OK so Na9SmTe6 has an ML-estimated band gap of 1.3 eV.
The ML-estimated band-gap energy of Ga4Cu2Se7 is roughly 1.64 eV.
ML-estimated energy gap (SrMgBiF): 0.71 electronvolts
One useful number: B0.6Au1.4I4O13 has an ML-estimated band gap of 2.8 eV.